Crystal; Symmetry; System; Functional; Remark; Result
TiCdO3(100) surface; Pm-3m, No. 221; from the bulk band edges; ML-HSE06; -; ionization energy 6.63 eV
In12Ti17; C2, No. 5; -; ML-r²SCAN; -; estimated band gap 0.00 eV
Fd-3m Ge(111) on R-3m CuGaO2(01-12); -; -; ML-r²SCAN+rVV10; this method failed a lab check; work of separation 1.10 J/m²
amorphous Be0.5Hf0.5O0.91N0.39/4H-SiC interface; -; -; ML-r²SCAN with hybrid band edges; "a learned potential made the glass; this method failed a lab check"; electron barrier 0.54 eV
CuP2Se; Pbca, No. 61; H in an interstitial position (H_i), in the growth environment that most promotes this defect; ML-r²SCAN+rVV10 with HSE06 band edges; further charges may be stable; formation energy with Fermi level in mid gap 1.47 eV
TiRb2O3; Cmce, No. 64; -; ML-r²SCAN+U; -; shear modulus 15.8 GPa
Br in an hcp Co matrix (T = 900 K); -; -; ML-r²SCAN; -; free energy of segregation to grain boundaries -1.08 eV
melt-quenched amorphous Te-Sb (27 at.% Sb, balance Te); -; -; ML-r²SCAN+D3; a learned potential made the glass; formation energy 0.03 eV/atom
CuPd(110) on top of rutile-structured MgF2(110); -; -; ML-r²SCAN+rVV10; this method failed a lab check; work of separation 0.60 J/m²
ZnTa; Cmcm, No. 63; -; ML-r²SCAN; -; estimated band gap 0.00 eV
GaSb/InxAl1−xSb (x = 0.25) heterojunction on a (110) AlAs0.125Sb0.875 substrate; -; -; ML-HSE06 with spin–orbit coupling; this method failed a lab check; hole barrier from the first layer into the second 0.21 eV
melt-quenched amorphous Si-Te-Se-Sb (30 at.% Te, 9 at.% Se and 5 at.% Sb, balance Si); -; -; ML-r²SCAN+rVV10; a learned potential made the glass; Young's modulus 38.7 GPa
WNb5Au2; I4/mmm, No. 139; -; ML-r²SCAN; -; bulk modulus 198 GPa
AlGaNi4Hf2; P-3m1, No. 164; -; ML-r²SCAN; -; bulk modulus 171 GPa
Pb2Tm3K7Cs2Cl22(100) surface; C2/c, No. 15; -; ML-r²SCAN+rVV10; -; surface energy 0.25 J/m²
GaAs/In0.875Al0.125As0.9375Sb0.0625 heterojunction on a (001) AlAs0.8125Sb0.1875 substrate; -; -; ML-HSE06 with spin–orbit coupling; this method failed a lab check; electron barrier from the first layer into the second -0.34 eV
ThB2C; Im-3m, No. 229; -; ML-r²SCAN+rVV10; -; shear modulus 149 GPa
Fe; Fm-3m; dilute Si solute; ML-r²SCAN; -; heat of solution from its element -1.00 eV
GaBa6GeC5N13; P-1, No. 2; -; ML-r²SCANh; -; electronic permittivity 3.75
melt-quenched amorphous Al-Zr-O (cation ratio Al:Zr = 81:19); -; -; ML-r²SCAN with HSE06's shift; "a learned potential made the glass; this method failed a lab check"; estimated Tauc gap 5.59 eV
PtYGe2; P21/m, No. 11; -; ML-r²SCAN; -; shear modulus 41.4 GPa
NbRh3Sr8O16; I-42m, No. 121; -; ML-HSE06; -; estimated band gap 0.00 eV
CuAu(101) on top of Li-terminated γ-LiAlO2-structured LiAlO2(101); -; -; ML-r²SCAN+rVV10 with HSE06 band edges; -; electron barrier 3.20 eV
melt-quenched amorphous bismuth phosphorus aluminum oxide (Bi0.69P0.23Al0.08O1.73); -; -; ML-r²SCAN with HSE06's shift; "a learned potential made the glass; this method failed a lab check"; estimated Tauc gap 3.70 eV